According to ML-r2SCAN meta-GGA, the (001) surface of RuRhPt (space group C2) has a work function Φ of 5.2 eV. At the ML-r²SCAN with HSE06's shift level, amorphous Zr70Mo30 oxide (remark: a learned potential made the glass; this method failed a lab check) shows an estimated optical band gap (Tauc) of 4.0 eV. At the ML model of a learned potential level, amorphous Si67Mg26Ti7 oxide shows a mass density (ρ) of 2.4 g/cm^3. At the ML-r²SCAN+rVV10 level, Na₃BaSr₂BiSb₂ (space group Amm2) shows a conduction-band effective mass of 0.3 m_e. At the ML-r²SCAN+U and HSE06 level, EuFeO₃ (space group Pnma) shows an εs of 24. At the ML-r²SCAN+rVV10 level, the hafnium diboride (0001) (P6/mmm)/nickel antimonide (0001) (P6₃/mmc) interface (remark: this method failed a lab check) shows an interfacial work of separation of 4.6 J/m^2. At the ML-r2SCAN meta-GGA level, Sr₂Fe₃IrSb₄ (space group P-4m2) shows a plasma energy of 1.8 eV. According to ML-r²SCAN+rVV10, CuIn₂Se₄ (space group I-4) has a formation enthalpy of -0.5 eV/atom. According to ML-r²SCAN+rVV10, the potassium fluoride (100) (Fm-3m)/Hf₂Ge(112) (I4/mcm) interface (remark: this method failed a lab check) has an interfacial work of separation of 1.0 J/m^2. According to ML-r²SCAN+rVV10, ML bismuth oxychloride contacted by tantalum disulfide has an unrelaxed separation energy per unit area of 0.2 J/m^2. At the ML-HSE06 hybrid DFT level, Sr₄TePd₃S₉ (space group C2/m) shows a high-frequency dielectric constant ε∞ of 9. At the ML-r²SCAN+U level, Cd2MnSiO4(OH)2 (space group P21/c) shows a formation enthalpy of -1.9 eV/atom. At the ML-r2SCAN meta-GGA level, YAg₂Sn (space group Pmmn) shows an estimated band gap Eg of 0.0 eV. At the ML-r2SCAN meta-GGA level, amorphous Si₀.₈₅Al₀.₁₅OxNy (N/(N+O) = 0.7) (remark: a learned potential made the glass) shows a zero-frequency dielectric constant of 8. At the ML-r2SCAN meta-GGA level, the (105) surface of Sc5Ga2N3 (space group I4/mmm) shows a work function Φ of 3.1 eV. At the ML-r²SCAN+rVV10 with HSE06 band edges level, a germanium atom occupying an arsenic lattice site (Ge(As)) in arsenic(III) selenide (space group P2₁/c) (remark: further charges may be stable) shows a (0/-) defect level above the top of the valence band of 0.8 eV.